Estimates for ideal, clean interfaces

When ScF3(110) on a BaZrO3(100) substrate is calculated with surrogate r²SCAN+rVV10, the work of separation is 0.67 J/m². We ran surrogate r²SCAN+rVV10 on Fm-3m Pt(111) on P63/mcm Zr5Ge3(0001) and found that its work of separation is 4.9 J/m².